The following values are all machine-learning estimates of the named functional's results, rather than calculations or measurements. Some random noise has been added.

Turning to Fe on Ge's site next to interstitial C in zinc-blende SiGe (F-43m, an ordered alloy), the ML-estimated DFT-HSE06 complex binding energy (neutral pair from neutral constituents, energy cost of separating the pair) amounts to 2.1 eV.
Applied to an extra Pt atom between lattice sites bound to the vacancy-dopant cluster Se2V in diamond cubic Si (Fd-3m) (remark: all defects neutral), ML-estimated DFT-HSE06 gives the binding energy of the added interstitial as 2.6 eV.
Question: For a Na–As defect pair (NaGe–AsSi) in zinc-blende Si$_{0.5}$Ge$_{0.5}$ (long-range-ordered alloy), what is the binding energy E$_{b}$ (neutral pair from neutral constituents, energy cost of separating the pair) in ML-estimated DFT-HSE06? Answer: 2.03 eV.
For Ag on Si's site next to interstitial Ta in zinc-blende SiGe (F-43m, an ordered alloy), we find the ML-estimated DFT-HSE06 Eb (neutral pair from neutral constituents, isolated defects minus complex) to be 1.6 eV.
Q: What is the ML-estimated DFT-HSE06 E_b (neutral defects, positive if bound) for Ag on Si's site next to Sc on Si's site in diamond cubic Si (Fd-3m)? A: 1.6 eV.
ML-estimated DFT-HSE06 predicts the binding energy of the complex (neutral pair from neutral constituents, positive means attraction) for a substitutional Mg dopant next to the Ta interstitial in diamond cubic silicon (Fd$\bar{3}$m, No. 227) to be 2.0 eV.
The ML-estimated DFT-HSE06 value of the Eb for neutral pair from neutral constituents (energy cost of separating the pair) for a substitutional As impurity next to a substitutional Sn impurity in Si is 0.8 eV.
Within ML-estimated DFT-HSE06, the binding energy (neutral pair from neutral constituents, positive = bound) for the Ta–Ta complex (Ta_{Si}–Ta_{i}) in silicon comes to about 2.0 eV.
As for Ag at an interstitial site attached to the vacancy-centred Se3V cluster in diamond-cubic Ge (Fd-3m), the interstitial trapping energy (energy before capture minus energy after, neutral charge states throughout) with ML-estimated DFT-HSE06 comes out at about 2.3 eV.
Based on ML-estimated DFT-HSE06, the E_bind (> 0 is attractive) for neutral pair from neutral constituents for a Nb_Ge-Ptᵢ pair in zinc-blende SiGe (F4̄3m, ordered alloy phase) is estimated at 2.6 eV.
As for a Pt–Zn defect pair (PtSi–ZnSi) in zinc-blende Si0.5Ge0.5 (ordered alloy), the association energy (neutral defects, energy cost of separating the pair) with ML-estimated DFT-HSE06 comes out at 0.28 eV.
What does ML-estimated DFT-HSE06 give for the E_b for neutral defects (positive = bound) of Ag incorporated on the Ge sublattice complexed with Co at an interstitial site in zinc-blende Si₀.₅Ge₀.₅ (No. 216, compositionally ordered alloy)? about 1.3 eV.
